## Zn2Co9O13 (space group C2/m), (001) surface
ML-r2SCAN results
r²SCAN ΔE_ads(H): -1.2 eV

## monoclinic BaGe(PO4)2 (space group C2/m, No. 12), substitutional nitrogen impurity at the oxygen site
ML-r2SCAN with HSE06 band edges results
remark: further charges may be stable
(0/-) acceptor level above the valence band: 2.7 eV